Ba2CaNpO6 in P21/c, Np_i defect, growth conditions giving the lowest defect formation energy
functional: ML-r²SCAN with HSE06 band edges
remark: further charges may be stable
ΔHf (EF = E_VBM + Eg/2): 3.36 eV

LaMg3Pd in Cmmm
functional: ML-r²SCAN
incompressibility: 49.2 GPa

In2MoO5 in Cc, (33-1) surface, from the bulk band edges
functional: ML-HSE
ionization potential: 5.73 eV

RuSi2 in Cmce, (110) facet, from the bulk band edges
functional: ML-HSE
ionization potential: 4.80 eV